{"formula": "CuAlOSe", "sg": "P2₁/c", "xc": "ML-DFT (r2SCAN)", "heat of formation [eV atom⁻¹]": -1.5}
{"formula": "HfAl₂VAgPt₇", "sg": "R3̄m", "xc": "ML-DFT (r2SCAN)", "heat of formation [eV atom⁻¹]": -0.8}
{"formula": "Re₅Ga₃B", "sg": "P6₃/mcm", "xc": "ML-DFT (r2SCAN)", "heat of formation [eV atom⁻¹]": 0.0}
{"formula": "Sr₂Ge₃Ru₃RhAu", "sg": "I4/mmm", "xc": "ML-DFT (r2SCAN)", "heat of formation [eV atom⁻¹]": -0.6}